ML estimates for materials that may not exist (not first-principles results).

CoSn₂GeO₆ [#146] by ML-r²SCAN+U -> direction-averaged coefficient of linear thermal expansion (CLTE) at room temperature 7.8 ×10⁻⁶ K⁻¹
VFeSb₂ [#164] by ML-r²SCAN, quasi-harmonic to first order -> mean linear thermal expansion coefficient at room temperature from r2SCAN 12.7 ×10⁻⁶ K⁻¹
In₆Ga₈Sn [#148] by ML-r2SCAN -> direction-averaged coefficient of linear thermal expansion (CLTE) at room temperature 21.3 ×10⁻⁶ K⁻¹
TaNb₅Rh₂ [#115] by ML-r2SCAN -> direction-averaged coefficient of linear thermal expansion (CLTE) at room temperature 6.0 ×10⁻⁶ K⁻¹
ZrGePtO₆ [#162] by ML-r²SCAN, quasi-harmonic to first order -> mean linear thermal expansion coefficient at room temperature from r2SCAN 4.3 ×10⁻⁶ K⁻¹
V₂MnCo₉ [#123] by ML-r2SCAN -> direction-averaged coefficient of linear thermal expansion (CLTE) at room temperature 11.3 ×10⁻⁶ K⁻¹
HfGe [Pnma] by ML-r2SCAN -> direction-averaged coefficient of linear thermal expansion (CLTE) at room temperature 9.1 ×10⁻⁶ K⁻¹
Ba9Sb3N2 [P4mm] by ML-r2SCAN -> direction-averaged coefficient of linear thermal expansion (CLTE) at room temperature 16.5 ×10⁻⁶ K⁻¹
Sn2W3Se10 [P-1] by ML-r²SCAN+rVV10 -> direction-averaged coefficient of linear thermal expansion (CLTE) at room temperature 9.7 ×10⁻⁶ K⁻¹
MoB [Cmcm] by ML-r2SCAN -> direction-averaged coefficient of linear thermal expansion (CLTE) at room temperature 5.6 ×10⁻⁶ K⁻¹
Fe₅Ti₃Ge₂ [#63] by ML-r²SCAN, quasi-harmonic to first order -> mean linear thermal expansion coefficient at room temperature from r2SCAN 10.3 ×10⁻⁶ K⁻¹
V3C [Pmmn] by ML-r²SCAN, quasi-harmonic to first order -> mean linear thermal expansion coefficient at room temperature from r2SCAN 5.5 ×10⁻⁶ K⁻¹
Ca₂RuIn [#123] by ML-r2SCAN -> direction-averaged coefficient of linear thermal expansion (CLTE) at room temperature 16.5 ×10⁻⁶ K⁻¹
BeAlSiAs3 [C2] by ML-r²SCAN+rVV10 -> direction-averaged coefficient of linear thermal expansion (CLTE) at room temperature 4.9 ×10⁻⁶ K⁻¹
B2Re2Ca3 [I4/mmm] by ML-r²SCAN, quasi-harmonic to first order -> mean linear thermal expansion coefficient at room temperature from r2SCAN 11.3 ×10⁻⁶ K⁻¹
CrNb₁₂O₁₀ [#123] by ML-r²SCAN, quasi-harmonic to first order -> mean linear thermal expansion coefficient at room temperature from r2SCAN 6.2 ×10⁻⁶ K⁻¹
Bi6MoO9Cl6 [C2/m] by ML-r²SCAN, quasi-harmonic to first order -> mean linear thermal expansion coefficient at room temperature from r2SCAN 18.0 ×10⁻⁶ K⁻¹
LaPdGa [#189] by ML-r2SCAN -> direction-averaged coefficient of linear thermal expansion (CLTE) at room temperature 14.5 ×10⁻⁶ K⁻¹
Ba₅AlI₄ [#87] by ML-r²SCAN, quasi-harmonic to first order -> mean linear thermal expansion coefficient at room temperature from r2SCAN 18.9 ×10⁻⁶ K⁻¹
Al2Sn4O11 [P-1] by ML-r²SCAN+rVV10, quasi-harmonic to first order -> mean linear thermal expansion coefficient at room temperature from r2SCAN 2.5 ×10⁻⁶ K⁻¹
YMo(BO3)2 [R-3] by ML-r²SCAN, quasi-harmonic to first order -> mean linear thermal expansion coefficient at room temperature from r2SCAN 2.9 ×10⁻⁶ K⁻¹
Sc₄MoN₄ [#129] by ML-r²SCAN, quasi-harmonic to first order -> mean linear thermal expansion coefficient at room temperature from r2SCAN 7.0 ×10⁻⁶ K⁻¹
AgSiTe₃ [#148] by ML-r²SCAN+rVV10, quasi-harmonic to first order -> mean linear thermal expansion coefficient at room temperature from r2SCAN 13.2 ×10⁻⁶ K⁻¹
RuCu₂ [#164] by ML-r²SCAN, quasi-harmonic to first order -> mean linear thermal expansion coefficient at room temperature from r2SCAN 11.8 ×10⁻⁶ K⁻¹
B2 CuBe by ML-r²SCAN, quasi-harmonic to first order -> mean linear thermal expansion coefficient at room temperature from r2SCAN 13.4 ×10⁻⁶ K⁻¹
Ga₄As₃P [#215] by ML-r2SCAN -> direction-averaged coefficient of linear thermal expansion (CLTE) at room temperature 6.3 ×10⁻⁶ K⁻¹
FeS [#129] by ML-r²SCAN+rVV10 -> direction-averaged coefficient of linear thermal expansion (CLTE) at room temperature 14.2 ×10⁻⁶ K⁻¹
Sr₆Ca₃B₃Pd₁₉ [#105] by ML-r2SCAN -> direction-averaged coefficient of linear thermal expansion (CLTE) at room temperature 13.4 ×10⁻⁶ K⁻¹
BaSrTiS₄ [#11] by ML-r²SCAN, quasi-harmonic to first order -> mean linear thermal expansion coefficient at room temperature from r2SCAN 18.4 ×10⁻⁶ K⁻¹
F2Cu5Be2Al3 [C2/m] by ML-r²SCAN, quasi-harmonic to first order -> mean linear thermal expansion coefficient at room temperature from r2SCAN 14.5 ×10⁻⁶ K⁻¹
Ba8Ca12Y3Sc2S25 [Pmma] by ML-r²SCAN+rVV10, quasi-harmonic to first order -> mean linear thermal expansion coefficient at room temperature from r2SCAN 12.9 ×10⁻⁶ K⁻¹
Cu5Ge2 [R-3m] by ML-r²SCAN, quasi-harmonic to first order -> mean linear thermal expansion coefficient at room temperature from r2SCAN 20.6 ×10⁻⁶ K⁻¹